README: all listed values are machine-learned estimates of what the stated method would give and should not be cited as calculations or measurements. Some random noise has been added.

Within estimated r2SCAN, the segregation energy for interstitial Sc at the buried interface of Ni2Si-covered Ge(001) (remark: an idealized interface) comes to -2.70 eV.
Checked the estimated r2SCAN segregation energy (energy change on moving the dopant from inside the semiconductor to its most stable interface site) for a substitutional Zn atom in the interfacial region of TiN/Si(001) (remark: an idealized interface) and got about -1.7 eV.
According to estimated r2SCAN, the bulk-to-interface segregation energy for one Sc atom in an interstitial position at the K/Si(111) interface (remark: an idealized interface) equals -1.83 eV.
Evaluating the dopant segregation energy (positive if the dopant prefers the semiconductor interior to every interface site) for the Pt/Ge(110) heterointerface hosting substitutional Ga on the Ge site (remark: an idealized interface) with estimated r2SCAN gives -1.0 eV.
For an extra W atom between lattice sites at the interface that Ge(111) forms with NiGe (remark: an idealized interface), the estimated r2SCAN dopant segregation energy (positive if the dopant prefers the semiconductor interior to every interface site) is -2.5 eV.
The estimated r2SCAN functional places the interface segregation energy for an interstitial B atom located at the SiGe(001)/Sn boundary (remark: an idealized interface) at -1.55 eV.
Within the estimated r2SCAN approximation, the segregation energy for the Zr interstitial at the plane of contact between NbGe2 and Si(110) (remark: an idealized interface) takes the value -3.25 eV.
As for interstitial C sitting between the Ir2Si film and the Si(111) surface (remark: an idealized interface), the dopant segregation energy (positive if the dopant prefers the semiconductor interior to every interface site) with estimated r2SCAN comes out at -1.4 eV.
If estimated r2SCAN is used for the Cr3Ga (relaxed from COD 1524415)/Si(111) heterointerface hosting one Ru atom in an interstitial position (remark: an idealized interface), the resulting interface segregation energy (referenced to the dopant inside the semiconductor, negative if the best interface site attracts it) is -2.4 eV.
The table lists the estimated r2SCAN best-site segregation energy (interface minus semiconductor interior) for Nb5Si3 on Ge(111) with the Ta interstitial at the interface (remark: an idealized interface) as -3.6 eV.
Density functional theory with estimated r2SCAN puts the segregation energy (negative when the best interface site is more stable than a site inside the semiconductor) for an interstitial Au atom where Pd3Pb (relaxed from COD 1538795) meets SiGe(001) (remark: an idealized interface) at about -2.7 eV.
The estimated r2SCAN number for the bulk-to-interface transfer energy (dopant energy at the best interface site minus that in the semiconductor) of S occupying one Si site at the interface of Si(110) with an overlayer of Ir2Si (remark: an idealized interface) is -2.2 eV.
For the Ta5Sb4/Ge(111) heterointerface hosting interstitial Na (remark: an idealized interface), the solute segregation energy (energy with the dopant at its preferred interface site less that with it in the semiconductor) expected from estimated r2SCAN is -1.7 eV.
This section concerns Ga on a host lattice site where Sc3In meets Si(110) (remark: an idealized interface), whose dopant segregation energy (positive if the dopant prefers the semiconductor interior to every interface site) in estimated r2SCAN is -0.69 eV.
This section concerns Ba on Si(001) with a single Ni interstitial at the interface (remark: an idealized interface), whose segregation energy per dopant atom in estimated r2SCAN is -1.27 eV.
The estimated r2SCAN result for the interface segregation energy of an interface between Ti2Ga3 (relaxed from COD 1522704) and Si(111) containing F at an interstitial site (remark: an idealized interface) is -1.7 eV.
The estimated r2SCAN number for the interfacial segregation energy (energy at the preferred interface site, taking the semiconductor interior as zero) of F at an interstitial site at the interface of SiGe(110) with an overlayer of YGe (remark: an idealized interface) is -2.4 eV.
Estimated segregation energy per atom (most stable interface position minus a position inside the semiconductor) for the ZrNi2Ga/SiGe(001) heterointerface hosting Mg occupying one Si site (remark: an idealized interface) (estimated r2SCAN): -2.0 eV.
